Properties predicted by machine learning for real and hypothetical materials (not calculations):

* film of tantalum digermanide on Ga2AsP (001): ML-r2SCAN areal energy density of the interface 1.18 J m⁻²
* Ni2B on InAs(001): ML-r2SCAN areal energy density of the interface 1.30 J m⁻²
* film of gadolinium hexaboride on SiGe (110): ML-r2SCAN areal energy density of the interface 1.28 J m⁻²
* W on CdSe(0001): ML-r2SCAN areal energy density of the interface 1.67 J m⁻²
* film of ditungsten boride on diamond (111): ML-r2SCAN areal energy density of the interface 3.96 J m⁻²
* film of TiRh3 on c-BN (001): ML-r2SCAN areal energy density of the interface 3.57 J m⁻²
* Ag3Sn on Ge(110): ML-r2SCAN areal energy density of the interface 0.68 J m⁻²
* film of YSn3 on InAlP2 (001): ML-r2SCAN areal energy density of the interface -0.11 J m⁻²